Estimated by a model fitted to DFT

- Pm-3m RbCaF3(100) on Fm-3m Li3Sb(100): ML-predicted r2SCAN+rVV10 work of separation 1.14 J/m²
- tetragonal Nb4O5(101) on a fcc Ag(100) substrate: ML-predicted r2SCAN+rVV10 work of separation 1.37 J/m²
- hexagonal Ti2AlC(0001) on a rhombohedral MgB9N(0001) substrate: ML-predicted r2SCAN+rVV10 (remark: this method failed a lab check: work of separation) work of separation 3.66 J/m²
- R-3c AlF3(01-12) on F-43m LiZnN(110): ML-predicted r2SCAN+rVV10 work of separation 0.92 J/m²
- rhombohedral LiPb(01-12) on a hexagonal AlN(11-20) substrate: ML-predicted r2SCAN+rVV10 (remark: this method failed a lab check: work of separation) work of separation 0.95 J/m²
- hexagonal PdTe(10-10) on a cubic Co2MnGa(110) substrate: ML-predicted r2SCAN+rVV10 work of separation 2.18 J/m²
- hcp Lu(0001) on a B2 TiTc(110) substrate: ML-predicted r2SCAN+rVV10 work of separation 3.72 J/m²
- Re(0001)/C40-type NbSi2(0001) interface: ML-predicted r2SCAN+rVV10 (remark: this method has passed no lab check, and failed one on pairs that react) work of separation 4.54 J/m²
- Zn(0001)/rock salt-type BaO(001) interface: ML-predicted r2SCAN+rVV10 (remark: this method failed a lab check: a work of adhesion's change between two substrates) work of separation 0.82 J/m²
- rock-salt ErAs(100) on a cubic K2SiF6(111) substrate: ML-predicted r2SCAN+rVV10 (remark: this method failed a lab check: work of separation) work of separation 0.43 J/m²
- body-centered tetragonal In(110) on a D022 NbGa3(101) substrate: ML-predicted r2SCAN+rVV10 work of separation 2.01 J/m²
- bcc Na(110) on a rhombohedral RbTmS2(0001) substrate: ML-predicted r2SCAN+rVV10 (remark: this method failed a lab check: work of separation) work of separation 0.21 J/m²
- hexagonal NbN(10-10) on an orthorhombic Cu2GeTe3(121) substrate: ML-predicted r2SCAN+rVV10 work of separation 0.63 J/m²
- bcc Ta(110) on a CsCl-type PrCd(110) substrate: ML-predicted r2SCAN+rVV10 work of separation 2.82 J/m²
- cubic LiZn(111) on a cubic FeRh(110) substrate: ML-predicted r2SCAN+rVV10 work of separation 2.25 J/m²
- hexagonal PdTe(10-10) on an orthorhombic Ti9Se2(010) substrate: ML-predicted r2SCAN+rVV10 work of separation 1.75 J/m²
- orthorhombic Y4C5(100) on a cubic Fe4N(100) substrate: ML-predicted r2SCAN+rVV10 work of separation 2.28 J/m²
- body-centered tetragonal In(110) on an α-B6O(01-12) substrate: ML-predicted r2SCAN+rVV10 (remark: this method failed a lab check: work of separation) work of separation 2.1 J/m²
- monoclinic Ta6S(10-1) on a cubic CuI(110) substrate: ML-predicted r2SCAN+rVV10 (remark: this method failed a lab check: work of separation) work of separation 1.59 J/m²
- cubic LaPt2(110) on a rhombohedral RbLaO2(10-14) substrate: ML-predicted r2SCAN+rVV10 (remark: this method failed a lab check: work of separation) work of separation 1.04 J/m²
- WC-type MoP(10-11) on a cubic LuS(100) substrate: ML-predicted r2SCAN+rVV10 work of separation 2.29 J/m²
- P63/mmc Dy(10-10) on Fd-3m HfW2(100): ML-predicted r2SCAN+rVV10 work of separation 3.87 J/m²
- B27-TiB(210) on a tetragonal MoO2(100) substrate: ML-predicted r2SCAN+rVV10 work of separation 3.19 J/m²
- cubic Ir(111) on a CsCl-type NdCd(110) substrate: ML-predicted r2SCAN+rVV10 work of separation 3.89 J/m²
- bcc W(110) on an orthorhombic SiSe2(010) substrate: ML-predicted r2SCAN+rVV10 (remark: this method failed a lab check: work of separation) work of separation 2.15 J/m²
- cubic Fe(111) on a fcc Ag(110) substrate: ML-predicted r2SCAN+rVV10 work of separation 2.47 J/m²
- tetragonal ScVO4(110) on a trirutile MgSb2O6(001) substrate: ML-predicted r2SCAN+rVV10 work of separation 1.17 J/m²
- I4/mmm Ca4Sb2O(001) on Fm-3m CaTe(100): ML-predicted r2SCAN+rVV10 work of separation 0.92 J/m²
- orthorhombic Nb3B4(001) on an α-V3S(110) substrate: ML-predicted r2SCAN+rVV10 work of separation 4.94 J/m²
- rhombohedral Sb(01-15) on a cubic LaRh2(110) substrate: ML-predicted r2SCAN+rVV10 work of separation 2.43 J/m²
- Pmmn CuTe(001) on P6/mmm YB2(10-10): ML-predicted r2SCAN+rVV10 work of separation 1.84 J/m²
- tetragonal Co2B(211) on a cubic C(110) substrate: ML-predicted r2SCAN+rVV10 (remark: this method failed a lab check: work of separation) work of separation 4.48 J/m²